# Predictions of a model fitted to DFT for known or invented materials (not first-principles results)

| Crystal | Method | Remark | Electron injection barrier [eV] |
|---|---|---|---|
| BaSi/β-Ga2O3 (100) metal-semiconductor junction | ML-r2SCAN with HSE06 band edges | this method failed a lab check | -0.02 |
| Ca5Ag3/Si (111) metal-semiconductor junction, with Cl segregated at the interface | ML-r2SCAN with HSE06 band edges | this method failed a lab check | 0.54 |
| HfW2 on Si(001) | ML-r2SCAN with HSE06 band edges | this method failed a lab check | 0.30 |
| Ni3B on β-Ga2O3(-201) | ML-r2SCAN with HSE06 band edges | this method failed a lab check | 0.28 |
| Mo2C/GaN (000-1) metal-semiconductor junction | ML-r2SCAN with HSE06 band edges | this method failed a lab check | 1.17 |
| Er5Si3/AlSb (001) metal-semiconductor junction | ML-r2SCAN with HSE06 band edges | this method failed a lab check; 4f levels left out | 0.68 |
| V3Pt on 4H-SiC(0001) | ML-r2SCAN with HSE06 band edges | this method failed a lab check | 1.06 |
| HfZn2/AlN (10-10) metal-semiconductor junction | ML-r2SCAN with HSE06 band edges | this method failed a lab check | 2.54 |
| ScAs/3C-SiC (110) metal-semiconductor junction | ML-r2SCAN with HSE06 band edges | this method failed a lab check | 0.62 |
| ScPd3/Ge (110) metal-semiconductor junction | ML-r2SCAN with HSE06 band edges | this method failed a lab check | 0.54 |
| V3Pd/InAlAs2 (110) metal-semiconductor junction | ML-r2SCAN with HSE06 band edges | this method failed a lab check | 0.47 |
| YC2 on ZnTe(001) | ML-r2SCAN with HSE06 band edges | this method failed a lab check | 0.65 |
| Er5Si3 on Si(110), with segregated Er | ML-r2SCAN with HSE06 band edges | this method failed a lab check; 4f levels left out | 0.31 |
| La2Ni3/GaAs (110) metal-semiconductor junction | ML-r2SCAN with HSE06 band edges | this method failed a lab check | 0.58 |
| Re on diamond(001) | ML-r2SCAN with HSE06 band edges | this method failed a lab check | 4.35 |
| Au5Sn/InGaP2 (001) metal-semiconductor junction | ML-r2SCAN with HSE06 band edges | this method failed a lab check | 1.01 |
| MgCu2/InGaP2 (110) metal-semiconductor junction | ML-r2SCAN with HSE06 band edges | this method failed a lab check | 0.77 |
| AuIn2/Si (110) metal-semiconductor junction | ML-r2SCAN with HSE06 band edges | this method failed a lab check | 0.70 |
| TiRe on InP(001) | ML-r2SCAN with HSE06 band edges | this method failed a lab check | 0.30 |
| Zr2Pd/diamond (111) metal-semiconductor junction | ML-r2SCAN with HSE06 band edges | this method failed a lab check | 4.00 |
| Ga/H-terminated diamond (111) metal-semiconductor junction | ML-r2SCAN with HSE06 band edges | this method failed a lab check | 4.87 |
| Hf3Ge2/α-Ga2O3 (0001) metal-semiconductor junction | ML-r2SCAN with HSE06 band edges | this method failed a lab check | 0.06 |
| ScSi/ZnO (000-1) metal-semiconductor junction | ML-r2SCAN with HSE06 band edges | this method failed a lab check | -0.02 |
| HfW2/SiGe (110) metal-semiconductor junction | ML-r2SCAN with HSE06 band edges | this method failed a lab check | 0.53 |